Surrogate-model predictions

According to surrogate r²SCAN+rVV10, Pm-3m Sr3SnO(100) on P6/mmm ScB2(11-20) has an interface separation energy of 1.79 J/m2. According to surrogate r²SCAN+rVV10, a Ca(001) coating on rock salt-type HfN(110) (remark: this method has passed no lab check, and failed one on pairs that react) has a work of interfacial separation per unit area of 2.49 J/m2. At the surrogate r²SCAN+rVV10 level, R-3c LaCuO3(01-12) on Fm-3m HgF2(100) (remark: this method failed a lab check: work of separation) shows an interface separation energy of 2.22 J/m2. At the surrogate r²SCAN+rVV10 level, an Ag(001) coating on B-terminated rhombohedral MoB2-type MoB2(0001) (remark: this method has passed no lab check, and failed one on pairs that react) shows a work of interfacial separation per unit area of 2.25 J/m2. According to surrogate r²SCAN+rVV10, RbTbS2(10-11) covered by WSi2(110) (remark: this method failed a lab check: work of separation) has an interface separation energy of 0.79 J/m2. At the surrogate r²SCAN+rVV10 level, Cmcm Sr2Ta2O7(010) on P63/mmc SrIn2P2(10-10) shows an interface separation energy of 0.61 J/m2. According to surrogate r²SCAN+rVV10, C2/m TiO(20-1) on I41md TaP(101) has an interface separation energy of 2.53 J/m2. At the surrogate r²SCAN+rVV10 level, LuPd(110) covered by Ni2Ge(101) shows an interface separation energy of 3.02 J/m2.